Predictions of a model fitted to DFT for known or invented materials (not calculations):

formula, space group, system, functional, remark, result
Tl2PbThS4 (thallium lead thorium sulfide), P2/m, "(101) facet, from the bulk band edges", ML-r²SCAN+rVV10, -, IP 4.72 eV
"Fm-3m MgS(100) on Pnma SrZnO2(100), fit 2", -, -, ML-r²SCAN+rVV10 with HSE06 band edges, -, ΔE_v (MgS relative to SrZnO2) 0.10 eV
crystalline W3TiC4 deposited on a-HfSiO4, -, -, ML-r²SCAN, a learned potential made the glass; this method failed a lab check, WF_eff 4.57 eV
NdLi2BaCsS4, P-1, -, ML-r²SCAN and r²SCAN+rVV10, -, static ε_r 11.5
InZnSbTe, Pca2_1, -, ML-r²SCAN+rVV10, -, formation energy -0.33 eV per atom
BaSm2MnO5 (barium samarium manganese oxide), Immm, absolute temperature 300 K, ML-r²SCAN+U, -, isotopically pure κ_ph 2.72 W/(m K)
BaLiSnF7 (barium lithium tin fluoride), P1, -, ML-r²SCAN, -, formation energy -3.32 eV per atom
C2H10Ga2Fe4N2O12, P-1, "(1-20) facet, from the bulk band edges", ML-HSE06, -, IP 6.50 eV